Estimated by a model fitted to DFT

When a complex of Fe in place of one Hf atom and I replacing an O atom in o-HfO2 (Pca21) is calculated with surrogate HSE06, the reaction energy gain for Fe_Hf(+1) + I_O(+4) → Fe_Hf–I_O(+5) is 0.84 eV.
When a complex of substitutional Bi on the Si sublattice and S on the Ge site in zinc-blende SiGe (F-43m) (an ordered alloy) is calculated with ML-estimated HSE06, the binding energy with pair and constituents neutral is 1.46 eV.
We ran ML-estimated HSE06 on the H_i defect adjacent to the Zr_Ge substitutional defect in α-quartz GeO2 (P3121) and found that its binding energy for E_F pinned at mid-gap is 0.26 eV.
We ran ML-estimated HSE06 on the Hf_Ga substitutional defect directly beside an interstitial Ni atom in wurtzite GaN (P63mc) and found that its complex binding energy, Hf_Ga(+1) + Ni_i(+2) → Hf_Ga–Ni_i(+3) is -1.09 eV.
We ran ML-predicted HSE06 on the Mg_In-Ni_i complex in cubic InP (F-43m) and found that its binding energy for E_F pinned at mid-gap is 0.3 eV.
We ran ML-predicted HSE06 on a single B atom replacing W and O substituting for Se on neighbouring sites in 2H-WSe2 (P63/mmc) and found that its binding energy in the neutral charge state is 0.07 eV.
We ran ML-HSE06 on a complex of substitutional B on the Si sublattice and a Ge_Si substitution in Si2N2O (Cmc21) and found that its association energy for B_Si(-1) + Ge_Si(0) → B_Si–Ge_Si(-1) is 0.17 eV.
When Mg on Ce's site next to interstitial K in fluorite CeO2 is calculated with ML-predicted HSE06, the charge-conserving binding energy for Mg_Ce(-2) + K_i(+1) → Mg_Ce–K_i(-1) is 1 eV.
When Ag on Si's site next to As on Si's site in silicon is calculated with ML-estimated HSE06, the charge-conserving binding energy for Ag_Si(-2) + As_Si(+1) → Ag_Si–As_Si(-1) is 1.35 eV.
When the Lu-on-Zn substitution paired with interstitial Na at nearest-neighbour distance in B4 ZnO is calculated with ML-estimated HSE06, the binding energy (positive if they attract) (Lu_Zn(+1) + Na_i(+1) → Lu_Zn–Na_i(+2)) is -0.43 eV.
We ran ML-estimated HSE06 on the In_Zr-Sn_Zr pair in monoclinic ZrO2 (P21/c) and found that its binding energy for all-neutral constituents is 0.15 eV.
We ran ML-HSE06 on Ge at a site normally held by Mg and Sc substituting for Mg side by side in MgO (Fm-3m) and found that its binding energy (positive if they attract) (Fermi level at mid-gap) is -0.77 eV.
When the P_O-W_Y complex in bixbyite Y2O3 is calculated with ML-estimated HSE06, the energy gain upon P_O(+5) + W_Y(+3) → P_O–W_Y(+8) is -2.1 eV.
We ran surrogate HSE06 on one Sc atom in place of a host Hf atom directly beside one Zn atom in place of a host Hf atom in Hf0.5Zr0.5O2 in hafnia's polar orthorhombic form, with Hf and Zr in alternate (001) planes and found that its binding energy (positive if they attract) (Sc_Hf(0) + Zn_Hf(0) → Sc_Hf–Zn_Hf(0)) is 0.82 eV.
We ran ML-HSE06 on Cl substituting for S next to P in place of one S atom in zinc-blende ZnS and found that its binding energy (positive if they attract) (Fermi level at the valence band's top) is -0.24 eV.
When Mg on Si's site next to interstitial O in α-quartz SiO2 is calculated with surrogate HSE06, the binding energy, neutral complex from neutral partners is 2.5 eV.